Estimates, from a fitted model

Columns: ML-estimated fundamental band gap [electron-volts]; ML-estimated volume per atom [Å³]; ML-estimated thermal conductivity [W/(cm K)]
P2Sr3, 1.38, 30.5, 0.0177
SrGdRuO6 (strontium gadolinium ruthenium oxide) (P-31c, no. 163), 0.99, 14.32, 0.0274
KCeV2H2SeO7, 1.91, 14.40, 0.0142
Sr0.94Ba0.06B2O4, 6.79, 12.32, 0.0381
AgGe4P3, 1.05, 20.4, 0.0220
Mg0.8464Cd0.0736Ga2O4, 5.12, 10.29, 0.089
LiSnBO4, 4.58, 10.39, 0.073
H4C9O3 (P21/c), 2.62, 10.48, 0.0428